Predictions of a model fitted to DFT for materials that may not exist

[ML-r2SCAN] Mg6InSb (P4/mmm): imaginary part of the dielectric constant due to interband transitions at 0.75 eV = 34.2
[ML-r2SCAN] Mg12Ga2SiIr3 (C2/m): imaginary part of the dielectric constant due to interband transitions at 0.75 eV = 50.4
[ML-r2SCAN] Sr3Pt7Sn2 (R-3m): imaginary part of the dielectric constant due to interband transitions at 0.75 eV = 55
[ML-r2SCAN] Sr3Pd3Au2 (Cmcm): imaginary part of the dielectric constant due to interband transitions at 0.75 eV = 33.5
[ML-r2SCAN+rVV10] CsSc2Sb2 (I4/mmm): imaginary part of the dielectric constant due to interband transitions at 0.75 eV = 3.07
[ML-r2SCAN] Cr6RhIr (Cmmm): imaginary part of the dielectric constant due to interband transitions at 0.75 eV = 42.9
[ML-r2SCAN] Ca4TiNiP6Ir7 (P1): imaginary part of the dielectric constant due to interband transitions at 0.75 eV = 28.0
[ML-r2SCAN] YAlSn (Cmcm): imaginary part of the dielectric constant due to interband transitions at 0.75 eV = 28.8
[ML-r2SCAN] Li2CrZrS4 (P2/m): imaginary part of the dielectric constant due to interband transitions at 0.75 eV = 2.91
[ML-r2SCAN+rVV10] Rh3Se2 (I4/mmm): imaginary part of the dielectric constant due to interband transitions at 0.75 eV = 33.5
[ML-r2SCAN] Hf6NiAl2 (P-62m): imaginary part of the dielectric constant due to interband transitions at 0.75 eV = 27.3
[ML-r2SCAN] SrCoSn2Ge (I4mm): imaginary part of the dielectric constant due to interband transitions at 0.75 eV = 34.7
[ML-r2SCAN] Y5Zn5Ga2Ni3 (Pmmn): imaginary part of the dielectric constant due to interband transitions at 0.75 eV = 48.5
[ML-r2SCAN] MgZr2Pt (P4mm): imaginary part of the dielectric constant due to interband transitions at 0.75 eV = 41.4
[ML-r2SCAN+rVV10] Sn6P2Te3Se (C2/m): imaginary part of the dielectric constant due to interband transitions at 0.75 eV = 11.1
[ML-r2SCAN+rVV10] Ca2GeBe (R3m): imaginary part of the dielectric constant due to interband transitions at 0.75 eV = 13.8